Values estimated by a neural network for possibly hypothetical materials (not calculations):

monoclinic Ga4B6O15 (C2/c)
functional: ML-HSE
electronic dielectric constant: 2.9

fcc Cu, Sc at infinite dilution
functional: ML-r²SCAN
solution energy referenced to the solute's elemental chemical potential: 0.0 eV

Zr3Co2 (C2/m), (110) surface
functional: ML-r²SCAN
E_surf: 1.8 J m⁻²

Al2Mg2Cu (R-3m), (01-18) surface
functional: ML-DFT-LDA
E_surf: 1.0 J m⁻²

monoclinic lanthanum manganese iridium nitride La2MnIrN4 (C2/m), (010) slab
functional: ML-r²SCAN
E_vac − EF: 3.1 eV

hexagonal niobium vanadium arsenide NbV2As3 (P6_3/mmc), (10-10) slab
functional: ML-r²SCAN
Ead of H using r²SCAN: -0.5 eV

trigonal barium magnesium arsenide BaMg5As4 (P-3m1), Mg-site Li, under the most favorable growth conditions for the defect
functional: ML-r2SCAN with HSE06 band edges
remark: further charges may be stable
defect formation energy E^f for a mid-gap Fermi level: 0.1 eV

P21/m V2O5(001) on I4/mmm Bi2O2Se(103)
functional: ML-r2SCAN+rVV10 with HSE06 band edges
VBM of the film relative to the substrate: -2.3 eV

PbMgCoF6 (P-31c)
functional: ML-HSE
estimated energy band gap: 5.1 eV

tetragonal Y-Ir-Au-Ga compound YIrAuGa2 (P4/nmm)
functional: ML-r²SCAN
estimated energy band gap: 0.0 eV

monoclinic vanadium magnesium oxide V2MgO2 (C2/c)
functional: ML-r²SCAN
compression modulus: 144 GPa

a-Bi27Ge9Se64 (at.%)
functional: ML-r2SCAN+rVV10
remark: a learned potential made the glass
material density: 5.6 g/cm3

monoclinic magnesium zinc beryllium oxide MgZnBeO3 (Cc)
functional: ML-r²SCAN
mean κ_lat at 300 K with no phonon–isotope scattering (r2SCAN phonon BTE): 21 W/(m K)

monoclinic SnHfSeO6 (C2/c), (11-2) slab
functional: ML-r2SCAN+rVV10
IP: 6.8 eV

Y2CrZn3 (P-3m1)
functional: ML-r²SCAN
compression modulus: 73 GPa

TiNiGa/GaP(001) metal-semiconductor junction
functional: ML-r²SCAN
interface energy: 0.6 J m⁻²